Surrogate-model predictions for possibly hypothetical materials (not calculations):

| compound | symmetry | method | remark | predicted least direct gap [eV] |
|---|---|---|---|---|
| RbCsPdS2 | Imm2 | ML-HSE06 | - | 2.84 |
| C6H12CuN4OS2 | Cc, No. 9 | ML-r²SCAN+rVV10 | - | 1.49 |
| AsCu2ScO6 | C2 | ML-r²SCAN+U | - | 1.83 |
| Ra4Ce2ThPtO12 | P-1, No. 2 | ML-HSE06 | - | 3.36 |
| Ni2(SO4)S | P-1, No. 2 | ML-r²SCAN+rVV10 | - | 1.09 |
| Ba5Si8O21 | Cmm2, No. 35 | ML-r²SCAN | - | 5.14 |
| RbCaSbF8 | P321, No. 150 | ML-r²SCAN | - | 5.85 |
| C15H15NO6S | P-1, No. 2 | ML-r²SCAN+rVV10 | - | 2.64 |
| Fr3Hg2I7 (francium mercury iodide) | I4/mmm, No. 139 | ML-HSE06 | - | 1.18 |
| BaMgZn2Cl8 (barium magnesium zinc chloride) | P-1, No. 2 | ML-HSE06 | - | 5.80 |
| Ge18Si34MnMg4O14 | P-1, No. 2 | ML-HSE06 | - | 1.07 |
| TbHfNbN4 (terbium hafnium niobium nitride) | P-4m2, No. 115 | ML-r²SCAN | 4f levels left out | 0.64 |
| Si8H6F3NSe | P-1, No. 2 | ML-HSE06 | - | 2.80 |
| YBiS3 | P21/m | ML-r²SCAN+rVV10 | - | 2.05 |
| BaRa3Ca2Sn3O12 | Pnma, No. 62 | ML-HSE06 | - | 3.93 |
| lithium tetrachlorogallate (LiGaCl4) | P6_3/mmc, No. 194 | ML-HSE06 | - | 5.76 |
| K11Cr5SO15 | P213 | ML-HSE06 | - | 3.10 |
| BaAu2SnSe4 (barium gold tin selenide) | C222_1, No. 20 | ML-r²SCANh | - | 1.55 |
| Rb2Li4Be2O5 (rubidium lithium beryllium oxide) | C2/m, No. 12 | ML-r²SCAN | - | 4.62 |
| Ca9In10Sn12O48 (calcium indium tin oxide) | F222, No. 22 | ML-HSE06 | - | 3.36 |
| NaSr2BiCl8 (sodium strontium bismuth chloride) | P2/m, No. 10 | ML-r²SCAN+rVV10 | - | 4.15 |
| Sr9RuPb4Cl12F18 | P4mm, No. 99 | ML-HSE06 | - | 3.10 |
| K4As2O5 | Cm, No. 8 | ML-r²SCAN | - | 3.87 |
| NpCd3As3 (neptunium cadmium arsenide) | R-3, No. 148 | ML-r²SCAN | - | 0.61 |
| K2Rb4PI3 | P-3m1, No. 164 | ML-HSE06 | - | 1.60 |
| Al2GaP3O12 | P-1, No. 2 | ML-r²SCAN+U+rVV10 | - | 5.73 |
| Sr2PN3 | Cmcm, No. 63 | ML-r²SCAN | - | 2.42 |
| GaFCl3 | P21/c | ML-r²SCAN+rVV10 | - | 3.77 |
| Zn4Ta2O9 (zinc tantalum oxide) | P-3c1, No. 165 | ML-r²SCAN+rVV10 | - | 3.64 |
| ZnThCl6 (zinc thorium chloride) | P4_2/mcm, No. 132 | ML-r²SCAN+U+rVV10 | - | 4.50 |
| Te9Mo2Ru3Pt6O45 | Cc, No. 9 | ML-HSE06 | - | 1.67 |
| SnS3 (tin sulfide) | P4_1, No. 76 | ML-r²SCAN | - | 1.16 |